Estimates from a network trained on simulations for real and hypothetical materials

crystal & symmetry & method & remark & ω$_{max}$(Γ) [cm^-1] \\
\hline
orthorhombic CuLaRaS$_{3}$ & Cmcm, #63 & ML-r2SCAN+rVV10 & without LO-TO splitting & 294 \\
hexagonal GaCu$_{3}$Na$_{4}$O$_{8}$ & P6$_{3}$/mmc, #194 & ML-r2SCAN+U+rVV10 & without LO-TO splitting & 684 \\
rhombohedral CuBiO$_{3}$ & R$\bar{3}$c, #167 & ML-DFT-r2SCAN & without LO-TO splitting & 557 \\
triclinic GeB$_{24}$Pt$_{9}$Se$_{3}$S$_{43}$ & P$\bar{1}$, #2 & ML-r2SCAN+rVV10 & without LO-TO splitting & 1003 \\
SrGe2F6 & C2/c & ML-DFT-r2SCAN & without LO-TO splitting & 553 \\
AgNaCdAuTe4 & I-4 & ML-r2SCAN+rVV10 & without LO-TO splitting & 181 \\
monoclinic SnCaSr & P2$_{1}$, #4 & ML-DFT-r2SCAN & without LO-TO splitting & 187 \\
triclinic Ir$_{3}$AgO$_{2}$N$_{4}$H$_{3}$ & P$\bar{1}$, #2 & ML-r2SCAN+rVV10 & without LO-TO splitting & 3212 \\
orthorhombic platinum(IV) oxide & Pca2$_{1}$, #29 & ML-DFT-r2SCAN & without LO-TO splitting & 701 \\
RbTl2AgBr4 & Cmcm & ML-r2SCAN+rVV10 & without LO-TO splitting & 150 \\
orthorhombic Bi$_{2}$TiZr$_{3}$ & Immm, #71 & ML-DFT-r2SCAN & without LO-TO splitting & 235 \\
hexagonal Hf$_{3}$B$_{4}$Se & P$\bar{6}$m2, #187 & ML-DFT-r2SCAN & without LO-TO splitting & 770 \\
rhombohedral As$_{6}$SnSe$_{10}$ & R$\bar{3}$m, #166 & ML-r2SCAN+rVV10 & without LO-TO splitting & 242 \\
triclinic sodium teflate & P1, #1 & ML-DFT-r2SCAN & without LO-TO splitting & 894 \\
trigonal Tm$_{2}$O$_{2}$CN$_{2}$ & P$\bar{3}$m1, #164 & ML-DFT-r2SCAN & without LO-TO splitting & 2170 \\
trigonal Ta$_{2}$BaSe$_{6}$ & P$\bar{3}$1m, #162 & ML-r2SCAN+rVV10 & without LO-TO splitting & 251 \\